Estimated by a model fitted to DFT

formula, symmetry, case, theory, migration barrier [eV]
Au, Fm-3m, "Ca migration by the vacancy mechanism, fcc, on Au's site, paired with a vacancy of Au", ML-r2SCAN meta-GGA, 1.11
hexagonal lanthanum oxide, -, "diffusion of the Te_O-v_O complex, neutral charge state", ML-estimated r2SCAN meta-GGA, 2.86
rock salt zirconium nitride, -, diffusion of the Pt_N-v_N complex, ML-predicted r2SCAN meta-GGA, 3.9
rock salt magnesium oxide, -, "interstitial Fe diffusion, 1+ charge state", ML-HSE06 hybrid DFT, 0.22
CdTe, F-43m, "Ta migration by the interstitial mechanism, zinc-blende, charge +5", surrogate HSE06 hybrid DFT, 1.83
Sc2O3, Ia-3, "Ca migration by the interstitial mechanism, bixbyite, charge +2", ML-predicted r2SCAN meta-GGA, 1.84
C54 titanium disilicide, -, diffusion of the Ag_Si-v_Si complex, estimated r2SCAN meta-GGA, 1.4
monoclinic zirconia, -, "interstitial Ta diffusion, 3+ charge state", ML-HSE06 hybrid DFT, 2.47
wurtzite zinc oxide, -, "diffusion of the La_Zn-v_Zn complex, 1- charge state", surrogate r2SCAN meta-GGA, 1.6
garnet YAG, -, "interstitial Cr diffusion, neutral charge state", ML-estimated HSE06 hybrid DFT, 0.7
fcc platinum, -, diffusion of the As_Pt-v_Pt complex, surrogate r2SCAN meta-GGA, 0.81
zinc blende indium phosphide, -, "interstitial C diffusion, 4+ charge state", ML-r2SCAN meta-GGA, 1.68